Surrogate-model predictions

crystal & symmetry & case & theory & result \\
\hline
Sc2O3 & Ia-3 & +2 state of mobile interstitial Be, bixbyite & estimated HSE06 & migration barrier 1.58 eV \\
InP & - & Ti interstitial carrying total charge 0, zinc-blende & ML-predicted r2SCAN & long-range migration barrier 1.22 eV \\
4H-SiC & - & Sn_C–V_C pair with charge -1 & surrogate r2SCAN & rate-limiting migration barrier 5.55 eV \\
GeO2 & P42/mnm & +6 state of Mo on interstitial sites, rutile & surrogate HSE06 & kinetic barrier to long-range diffusion 1.74 eV \\